Estimates, from a fitted model

For each compound: ML-estimated Poisson's ratio; ML-estimated bulk modulus [gigapascals]
SrMn₂: 0.26, 45.3
Ne0.98Al0.02: 0.29, 1.88
Bi₃SCl: 0.31, 36.7
Ti2AlC0.84O0.16: 0.19, 147
ZnPd₃: 0.36, 166
Al(FeCu)₂: 0.31, 125
CrAlCu: 0.27, 118
TiC₀.₂₄N₀.₇₆: 0.21, 289